tetragonal Ca3La13Pd14Pt3 (#87) by ML-r2SCAN -> average interband contribution to Im(ε) in the 800–2500 nm range 30.3
tetragonal Ti2IrGa (#123) by ML-r2SCAN -> 550 nm reflectance 53.6 %
Ba2TcSb6Au3 (Amm2) by ML-r²SCAN+rVV10 -> bulk/shear modulus ratio 2.80
tetragonal ThCoGe (#129) by ML-r2SCAN -> interband part of Im ε(ω) at a photon energy of 0.5 eV 34.2
rhombohedral Sr4PdZn2Ga (0001) (#166) by ML-r2SCAN -> isotropic surface stress f (tensile positive) 0.51 N/m
monoclinic VNi3Pt (#8) by ML-r2SCAN -> 11 component of the elastic stiffness tensor in Voigt notation 361 GPa
monoclinic HgZn2Se3 (#9), Mn_Zn, defect formation energy minimized over growth conditions by ML-r²SCAN+rVV10 with HSE06 band edges (remark: further charges may be stable) -> formation energy E_f of the defect with charge +1 for a Fermi level at the top of the valence band -0.03 eV
monoclinic TaNi2Se6 (#12) by ML-r²SCAN+rVV10 -> rms band velocity at the Fermi level 3.28 ×10⁵ m/s
orthorhombic RbYbI3 (#62) by ML-r²SCAN+rVV10 and r²SCAN -> wavenumber of the most intense infrared band 110 1/cm
tetragonal Y7BiAs8O32 (#82) by ML-r²SCANh -> crystallographic density D_x 5.70 g/cm³
PdP2 (Pa-3) by ML-r2SCAN -> vibrational free energy at 1000 K -251 meV atom⁻¹
Na(110)/cubic perovskite-structured SrVO3(110) by ML-r²SCAN+rVV10 (remark: this method failed a lab check) -> work of adhesion (capped at twice the metal surface energy) 0.55 J/m²
KMg2Pb2F9 (C2/m) by ML-r2SCAN -> cohesive energy 4.41 eV/atom
monoclinic Na3InS3 (#15) by ML-r2SCAN -> optical polarizability 19.6 Å³ per formula unit
tetragonal CdAl3 (#139) by ML-r2SCAN -> smallest intraband plasma frequency 9.19 eV
rhombohedral CrNd3O6 (#146) by ML-r²SCAN+U -> maximum squared thickness-shear coupling factor 2.6 %